{"formula": "K2WI6", "sg": "#225", "xc": "ML-r2SCAN+U+rVV10", "predicted dE_g^dir/d ln V [eV]": 1.4}
{"formula": "CaY2Se4", "sg": "#10", "xc": "ML-r2SCAN+rVV10", "predicted dE_g^dir/d ln V [eV]": 2.6}